These calculated values have been blurred a little, so none is exact

N migration by the vacancy mechanism in GeO2 (P42/mnm) (rutile, on O's site, paired with a vacancy of O, charge +1) was studied in approximate r2SCAN, where its migration enthalpy (in all three dimensions) equals 2.78 eV.
Migration of interstitial iron in HfO2 (Pca21) (polar orthorhombic, charge +3, unpaired electrons: 1) was studied in approximate r2SCAN (remark: If the spin changes on the way, to 5 unpaired electrons, the barrier in r2SCAN could be as low as 2.20 eV; If the spin changes on the way, to 5 unpaired electrons, the barrier in HSE06 could be as low as 2.04 eV; If the spin changes on the way, to 3 unpaired electrons, the barrier in r2SCAN in the smaller cell could be as low as 2.30 eV), where its migration energy (along [0 0 1]) equals 2.92 eV.
Within approximate r2SCAN, interstitial Ru diffusion in AlN (P63mc) (wurtzite, charge +1, unpaired electrons: 1) (remark: r2SCAN's barrier changed by +0.38 eV from the smaller supercell to the larger, so it may not be converged in the cell's size; The lowest form's or the saddle's largest moves, in the smaller cell and then in HSE06, add up to over 0.8 Å, so HSE06's value is less sure) is found to have a kinetic barrier to long-range diffusion (within the (0 0 1) plane) of 1.95 eV.
Within approximate r2SCAN, interstitial Ta diffusion in WSe2 (P63/mmc) (bulk 2H, charge 0, unpaired electrons: 5) (remark: If the spin changes on the way, to 1 unpaired electrons, the barrier in r2SCAN could be as low as 1.43 eV; If the spin changes on the way, to 3 unpaired electrons, the barrier in r2SCAN in the smaller cell could be as low as 1.36 eV) is found to have a long-range migration barrier (within the (0 0 1) plane) of 1.88 eV.
Vacancy-mediated Sn diffusion in Ag (Fm-3m) (fcc, on Ag's site, paired with a vacancy of Ag) was studied in approximate r2SCAN, where its migration barrier (in all three dimensions) equals 1.13 eV.
Within approximate r2SCAN, interstitial palladium diffusion in BN (F-43m) (zinc-blende, charge 0) is found to have a rate-limiting migration barrier (in all three dimensions) of 2.39 eV.
The Te_C-V_C pair carrying total charge 0 in C (Fd-3m) (diamond-cubic) was studied in approximate r2SCAN (remark: r2SCAN's barrier changed by -0.51 eV from the smaller supercell to the larger, so it may not be converged in the cell's size), where its diffusion barrier (in all three dimensions) equals 10.8 eV.
Within approximate r2SCAN, aluminum migration by the interstitial mechanism in Si3N4 (P63/m) (β-phase, charge +1) is found to have a migration energy (along [0 0 1]) of 0.17 eV.
Interstitial Au diffusion in AlAs (F-43m) (zinc-blende, charge +1) was studied in approximate r2SCAN, where its kinetic barrier to long-range diffusion (in all three dimensions) equals 0.05 eV.
The +1 state of As(P) diffusing via V(P) in GaP (F-43m) (zinc-blende) was studied in approximate HSE06, where its migration barrier (in all three dimensions) equals 3.13 eV.
Within approximate r2SCAN, In migration by the interstitial mechanism in HfSiO4 (I41/amd) (zircon-type, charge +3) is found to have an energy barrier for diffusion (excluding formation) (along [0 0 1]) of 0.3 eV.
Within approximate r2SCAN, Mn_Ti with a neighbouring V_Ti in TiC (Fm-3m) (rock-salt) (remark: The search reached its limit of time before it had tried every likely hop, so a lower path is likelier than usual; The C atoms round a vacancy of Ti can bond to each other in many ways, of which a search meets only some) is found to have a migration barrier (in all three dimensions) of 6.4 eV.